Estimates, from a fitted model

Columns: ML-estimated volume resistivity [μΩ cm]; ML-estimated volume per atom [Å³]; ML-estimated Debye temperature [kelvins]
Ag3Te4 | 110, 27, 140
LaNi9.11As3.89 | 80, 13.4, 340
Fe12Ge7Hf2 | 190, 13.2, 370
Pm-3m NiOTb3 | 90, 20, 260
LuRu2Ge2 | 52, 17.0, 270
CGdPd3 | 130, 14.9, 250
Ba3CsPb | 270, 52, 100
Ir0.9215Ru0.0485Te2 | 180, 24, 210
P-62m PtSiW | 170, 14.2, 310
Co2Zn5 | 23, 13.3, 360
Hf3.6Sn0.4Pt2O | 190, 16.7, 230
NdV2 | 120, 19.7, 190
Fm-3m La0.44Lu0.56As | 150, 25, 280
Ti0.9Zr0.1 | 65, 18.2, 360
TiCoInC | 50, 13.3, 410
Pd2SiY | 100, 17.3, 280
V2.75Nb0.25Sn0.9 | 190, 15.3, 370
AsCaSn | 68, 27, 240
P6/mmm Pb6ScV6 | 170, 19.3, 290
CMnNNb | 100, 10.2, 610
NaOYb3 | 90, 25, 190
Co9GdGe4 | 120, 13.1, 380
CeSn3V | 140, 24, 220
Pm-3n Nb3Se | 55, 16.9, 400